Learned estimates of DFT results for possibly hypothetical materials (not calculations).

When tetragonal CsK2PdF5 (#127) is calculated with ML-r²SCAN, the mean phonon frequency is 194 cm-1.
When Rb2LiPO4 (Cmc21) is calculated with ML-r²SCAN, the mean phonon frequency is 390 cm-1.
We ran ML-r2SCAN+rVV10 on RbYbS2 (R-3m) and found that its mean phonon frequency is 155 cm-1.
We ran ML-r2SCAN+rVV10 on orthorhombic BiAsS (#62) and found that its mean phonon frequency is 147 cm-1.